Estimated by a model fitted to DFT

Within ML-r²SCAN+rVV10, Cmcm NiB(111) grown on Pm3̄m YMg(110) is found to have a W_sep of 2.98 J/m².

Within ML-r²SCAN+rVV10, Fm3̄m Ag(100) grown on P6₃22 Ni₃N(112̄1) is found to have a W_sep of 2.56 J/m².

Within ML-r²SCAN+rVV10, P6₃/mmc Nb₂GaC(0001) grown on Fd3̄m SrPd₂(111) is found to have a W_sep of 2.59 J/m².

I4̄2m V₃S(110) grown on P6₃/mmc Er(101̄1) was studied in ML-r²SCAN+rVV10, where its W_sep equals 2.62 J/m².

Pm3̄m TbHg(100) grown on Im3̄m Mo(110) was studied in ML-r²SCAN+rVV10, where its W_sep equals 3.39 J/m².

P-3m1 CaZn2As2(0001) on F-43m GaAs(111)A was studied in ML-r²SCAN+rVV10, where its W_sep equals 1.06 J/m².

P-62m TaN(10-11) on P21/m NbSe3(001) was studied in ML-r²SCAN+rVV10, where its W_sep equals 1.33 J/m².

Fm3̄m ZrB₁₂(110) grown on Pmmn TaNi₃(010) was studied in ML-r²SCAN+rVV10, where its W_sep equals 4.97 J/m².

Within ML-r²SCAN+rVV10, P2₁/m Ir₄Si₅(001) grown on Cmcm ZrSi(010) is found to have a W_sep of 3.19 J/m².

Fm3̄m Al(111) grown on P6₃/mmc MnAs(101̄1) was studied in ML-r²SCAN+rVV10, where its W_sep equals 1.83 J/m².

Pm3̄m CuAu₃(100) grown on P6̄m2 NbN(101̄1) was studied in ML-r²SCAN+rVV10, where its W_sep equals 3.33 J/m².

Within ML-r²SCAN+rVV10, Fm3̄m PrH₂(110) grown on Pmc2₁ AlInN₂(010) [wurtzite (10-10)] (remark: this method failed a lab check: work of separation) is found to have a W_sep of 2.2 J/m².